Estimated by a model fitted to DFT

formula  method  remark  result
YAg(111) [Pm-3m]/V(100) [Im-3m]  estimated r2SCAN+rVV10  -  separation work 2.8 J m-2
Cu2O(110) [Pn-3m]/Gd2O3(110) [Ia-3]  estimated r2SCAN+rVV10  -  separation work 1.8 J m-2
NiS(02-21) [R3m]/Co2MnSi(110) [Fm-3m]  estimated r2SCAN+rVV10  -  separation work 2.5 J m-2
Ba3Nb2O8(01-12) [R-3m]/BaSnO3(110) [Pm-3m]  estimated r2SCAN+rVV10  -  separation work 1.4 J m-2
NbAs(001) [I41md]/YB12(100) [Fm-3m]  estimated r2SCAN+rVV10  -  separation work 4.6 J m-2
NdScO3(001) [Pnma]/GaN(110) [F-43m]  estimated r2SCAN+rVV10  -  separation work 2 J m-2
R-3c Al2O3(01-12) on Pnma YAlO3(100)  estimated r2SCAN+rVV10  -  separation work 1.4 J m-2
Cu(111) [Fm-3m]/ScAuSn(110) [F-43m]  estimated r2SCAN+rVV10  this method failed a lab check: work of separation  separation work 2.7 J m-2
Nb2C(100) [Pnma]/Pt3Ge(211) [I4/mcm]  estimated r2SCAN+rVV10  -  separation work 4.2 J m-2
Li3N(10-10) [P6/mmm]/MoO3(100) [Pnma]  estimated r2SCAN+rVV10  -  separation work 1.5 J m-2
Mn2Au(001) [I4/mmm]/SiO2(01-11) [P3221]  estimated r2SCAN+rVV10  this method failed a lab check: work of separation  separation work 2.1 J m-2
RbBr(100) [Fm-3m]/Ba3V2O8(0001) [R-3m]  estimated r2SCAN+rVV10  -  separation work 0.4 J m-2
FeNi3(111) [Pm-3m]/Ni3Ge(100) [Pm-3m]  estimated r2SCAN+rVV10  -  separation work 4.8 J m-2
MoP(0001) [P-6m2]/GaSe(0001) [P-6m2]  estimated r2SCAN+rVV10  this method failed a lab check: work of separation  separation work 1.6 J m-2
Ti3Al(10-10) [P63/mmc]/BaNiO3(10-10) [P63/mmc]  estimated r2SCAN+rVV10  this method failed a lab check: work of separation  separation work 5.3 J m-2
YPt2(111) [Fd-3m]/Ni3N(0001) [P6322]  estimated r2SCAN+rVV10  -  separation work 3.9 J m-2
Re(10-10) [P63/mmc]/Ag2F(10-10) [P-3m1]  estimated r2SCAN+rVV10  -  separation work 2.5 J m-2
Ta3Al2C(100) [P4132]/LaVO4(001) [P21/c]  estimated r2SCAN+rVV10  this method failed a lab check: work of separation  separation work 2.2 J m-2
Ge4As2Te7(0001) [R-3m]/Cs2Se3(110) [Cmc21]  estimated r2SCAN+rVV10  -  separation work 0.3 J m-2
ZnGa2O4(100) [Fd-3m]/Ba2ZnN2(001) [I4/mmm]  estimated r2SCAN+rVV10  -  separation work 1.9 J m-2
CdSe(0001)A [P63mc]/MoSe2(0001) [P63/mmc]  estimated r2SCAN+rVV10  -  separation work 0.3 J m-2
Al2O3(0001) [R-3c]/CuI(111)A [F-43m]  estimated r2SCAN+rVV10  -  separation work 0.6 J m-2
Cd(0001) [P63/mmc]/TiSi2(010) [Cmcm]  estimated r2SCAN+rVV10  -  separation work 1.8 J m-2
Y2C3(100) [I-43d]/PrMg(100) [Pm-3m]  estimated r2SCAN+rVV10  -  separation work 2.1 J m-2
F-43m HfPdSn(100) on F-43m ZnTe(100)  estimated r2SCAN+rVV10  -  separation work 1.8 J m-2
LaNi2(111) [Fd-3m]/PtCoO2(0001) [R-3m]  estimated r2SCAN+rVV10  -  separation work 4.7 J m-2
Cd(0001) [P63/mmc]/Si(110) [Fd-3m]  estimated r2SCAN+rVV10  this method failed a lab check: work of separation  separation work 1.4 J m-2
P6/mmm FeSn(10-10) on Fm-3m PtIn2(111)  estimated r2SCAN+rVV10  -  separation work 1.4 J m-2
Ni(111) on TiSi(110)  estimated r2SCAN+rVV10  this method has passed no lab check, and failed one on pairs that react  ideal work of separation (W_sep) 3.9 J m-2
BaZnO2(01-12) [P3121]/CdS(100) [F-43m]  estimated r2SCAN+rVV10  -  separation work 1.1 J m-2
Al4C3(0001) [R-3m]/Sr2PdO3(101) [Immm]  estimated r2SCAN+rVV10  -  separation work 0.9 J m-2
NdCd(110) [Pm-3m]/Si3Ge(112) [P-4m2] [diamond structure (110)]  estimated r2SCAN+rVV10  this method failed a lab check: work of separation  separation work 2.5 J m-2